Rb3H3As2O8 [P1], As and H on each other's sites, charge: 0; ML-DFT-r2SCAN; energy to exchange two nearby atoms: 2.26 eV
La2Ir2Al [P21/m], Al and Ir on each other's sites, charge: 0; ML-DFT-r2SCAN; energy to exchange two nearby atoms: 1.19 eV
CaAuAlO4 [P21/c], Ca and Au on each other's sites, charge: 0; ML-DFT-r2SCAN; energy to exchange two nearby atoms: 2.86 eV
MnRh3Sb4 [Pmna], Rh and Mn on each other's sites, charge: 0; ML-r2SCAN+rVV10; energy to exchange two nearby atoms: 0.75 eV
orthorhombic La-Y-Rh compound LaY<sub>2</sub>Rh [Pnma], Rh_Y + Y_Rh antisite pair, charge: 0; ML-DFT-r2SCAN; energy to exchange two nearby atoms: 3.33 eV
monoclinic ZnMnTa<sub>2</sub>O<sub>8</sub> (zinc manganese tantalum oxide) [C2], Zn_Ta + Ta_Zn antisite pair, charge: 0; ML-r2SCAN+U; energy to exchange two nearby atoms: 0.98 eV
triclinic Ga<sub>7</sub>SiBiN<sub>10</sub> [P-1], Ga_Bi + Bi_Ga antisite pair, charge: 0; ML-DFT-r2SCAN; energy to exchange two nearby atoms: 0.49 eV
Ca2Mg3Pd2 [C2/m], Ca and Mg on each other's sites, charge: 0; ML-DFT-r2SCAN; energy to exchange two nearby atoms: 0.71 eV